Machine-learning estimates, not calculations

Crystal  Space group  System  Theory  Remark  Result
HfO2  Pca21  Sc on Hf's site next to interstitial Fe  surrogate HSE06  -  defect-pair binding energy for Sc_Hf(-1) + Fe_i(0) → Sc_Hf–Fe_i(-1) 0.19 eV
CuAu-I ordered InGaAs2  P-4m2  In monovacancy and P occupying one Ga site on neighbouring sites, an ordered alloy  ML-predicted HSE06  shallow levels aren't counted  thermodynamic charge transition level (0/-1) from the valence band 0.49 eV
zinc-blende ZnSe  -  As substituting for Zn next to a Zn vacancy  ML-HSE06  shallow levels aren't counted  -1/-2 thermodynamic level (from VBM) 2.32 eV
h-BN  P63/mmc  nearest-neighbor pair of a V_N vacancy and a Hf atom occupying a B site  ML-predicted HSE06  -  neutral-state association energy 4.89 eV
4H-SiC  -  first-neighbour pair formed by substitutional Sc on the Si site and the Zn_C substitutional defect  ML-HSE06  shallow levels aren't counted  ε(+2/+1) above the valence band maximum 0.05 eV
zinc-blende GaAs  -  Li on the Ga sublattice and the Sn-on-Ga substitution on neighbouring sites  ML-HSE06  -  binding energy of the neutral pair 1.64 eV
diamond  -  Mg_C-Sb_C complex  estimated HSE06  -  binding energy (positive if they attract) (between neutral defects) 6.46 eV
Sc2O3  Ia-3  interstitial Ag atoms, q = +2, bixbyite  surrogate r2SCAN  -  migration enthalpy 1.64 eV
litharge-type SnO  -  nearest-neighbour configuration of a vacancy on the O sublattice and As at a site normally held by O  surrogate HSE06  -  binding energy (positive if they attract) (As_O(-1) + v_O(+2) → As_O–v_O(+1)) 0.97 eV
wurtzite AlN  -  one Cl atom in place of a host N atom directly beside Zr substituting for Al  ML-predicted HSE06  -  binding energy at E_F = the valence band's top -1.13 eV
α-Al2O3  R-3c  nearest-neighbor pair of Sc replacing an Al atom and Ca replacing an Al atom  surrogate HSE06  shallow levels aren't counted  +2/+1 level relative to the VBM 0.18 eV
AlAs  F-43m  interstitial Si atom carrying total charge +2, zinc-blende  ML-predicted r2SCAN  -  migration barrier 1.05 eV
α-quartz SiO2  -  As replacing a Si atom next to a Li_i interstitial  surrogate HSE06  -  binding energy (positive if they attract) (As_Si(-1) + Li_i(+1) → As_Si–Li_i(0)) 1.79 eV
SiGe, ordered as zinc blende (the real alloy is random)  -  B on Si's site next to Lu on Si's site  ML-estimated HSE06  shallow levels aren't counted  ε(-1/-2) above the valence band maximum 0.6 eV
beta-Ga2O3  C2/m  C on O's site next to interstitial vanadium (V, which isn't a vacancy)  estimated HSE06  shallow levels aren't counted  transition level above valence band (+3/+2) 2.02 eV
HfZrO4  Pc  complex of substitutional B on the Zr sublattice and interstitial Cr, an ordered alloy  surrogate HSE06  -  complex binding energy, B_Zr(-1) + Cr_i(+2) → B_Zr–Cr_i(+1) 2.14 eV
LaAlO3  R-3c  As atom at an interstitial site carrying total charge +1, rhombohedral  ML-estimated r2SCAN  -  diffusion barrier 1.36 eV
anatase (TiO2)  -  first-neighbour pair formed by a single Li interstitial and substitutional S on the O site  ML-HSE06  shallow levels aren't counted  depth of the +7/+5 level below the CBM 1.95 eV
CdTe  F-43m  -2 state of W_Cd bound to a nearest-neighbour Cd vacancy, zinc-blende  ML-estimated r2SCAN  -  long-range migration barrier 1.69 eV
tetragonal SrTiO3  I4/mcm  one Mg atom in place of a host Sr atom adjacent to an extra Ni atom between lattice sites  surrogate HSE06  -  binding energy (Fermi level at the conduction band's bottom) 0.38 eV
Ge  -  P_Ge bound to a nearest-neighbour Ge vacancy in the 0 charge state, diamond-cubic  surrogate r2SCAN  -  migration barrier 1.3 eV
GaP  F-43m  N migration by the vacancy mechanism, zinc-blende, on P's site, paired with a vacancy of P, charge +1  ML-predicted r2SCAN  -  long-range migration barrier 2.71 eV
bixbyite In2O3  -  nearest-neighbor pair of N in place of one O atom and a C_In substitution  ML-estimated HSE06  shallow levels aren't counted  ε(+2/0) referenced to the valence band edge 1.87 eV
BAs  F-43m  vacancy-mediated Ag_B (V_B partner) with charge +1, zinc-blende  ML-estimated r2SCAN  -  migration barrier 3.26 eV